| crystal | space group | functional | valence spin splitting [meV] |
|---|---|---|---|
| C14H26Cl4Hg2N2O4P2Ni2 | P-1 | ML-r2SCAN with spin–orbit coupling | 0.00 |
| BaK2GeTeSe3 | Cm | ML-r2SCAN with spin–orbit coupling | 4.73 |
| Dion–Jacobson Nb3Ca2RbO10 | - | ML-r2SCAN with spin–orbit coupling | 0.00 |
| C9H13RuNi4I4 | P-1 | ML-r2SCAN with spin–orbit coupling | 0.00 |
| AgSb2CuO2Se2 | P-4m2 | ML-r2SCAN with spin–orbit coupling | 2.57 |
| TaInCa2Se6 | C2/m | ML-r2SCAN with spin–orbit coupling | 0.00 |
| GeSe | Pnma | ML-r2SCAN with spin–orbit coupling | 0.00 |
| CsAgAl2I8 | P-3 | ML-r2SCAN with spin–orbit coupling | 0.00 |
| C16H12FNSe3 | P-1 | ML-r2SCAN with spin–orbit coupling | 0.00 |
| Rb2TeSe2 | Cmc21 | ML-r2SCAN with spin–orbit coupling | 6.66 |
| NaK5Br6 | C2/m | ML-r2SCAN with spin–orbit coupling | 0.00 |
| ZnMgCs2As2 | Ccce | ML-r2SCAN with spin–orbit coupling | 0.00 |
| SrGeSe2 | Pmc21 | ML-r2SCAN with spin–orbit coupling | 26.41 |
| Sn2Hf2O7 | P-1 | ML-r2SCAN with spin–orbit coupling | 0.00 |
| Cd2P2Se6 | R-3 | ML-r2SCAN with spin–orbit coupling | 0.00 |
| AlPH3F3 | Pbca | ML-r2SCAN with spin–orbit coupling | 0.00 |
| NaAlH3GaP2O10 | C2/c | ML-r2SCAN with spin–orbit coupling | 0.00 |
| Na2P2S6 | P21212 | ML-r2SCAN with spin–orbit coupling | 0.62 |
| AgLa2RbSe3S | Cmcm | ML-r2SCAN with spin–orbit coupling | 0.00 |
| CsSbTe2 | Iba2 | ML-r2SCAN with spin–orbit coupling | 49.18 |
| Cs2AsSi2 | Fmmm | ML-r2SCAN with spin–orbit coupling | 0.00 |
| TiGaBiS5 | P21/c | ML-r2SCAN with spin–orbit coupling | 0.00 |
| Al2SrS4 | Fddd | ML-r2SCAN with spin–orbit coupling | 0.00 |
| Cs2TeO4 | C2/c | ML-r2SCAN with spin–orbit coupling | 0.00 |